| Formula | Symmetry | Functional | Predicted band gap with SOC [eV] |
|---|---|---|---|
| Zn18GeS20 | P-42m | ML-HSE06 | 2.5 |
| Sc6SnAs2Se3 | P3 | ML-r²SCAN | 0.0 |
| Rb3Sc2TiCuS7 | P1 | ML-r2SCAN+rVV10 | 1.1 |
| MgCu5Ag2Au | Cmmm | ML-r²SCAN | 0.0 |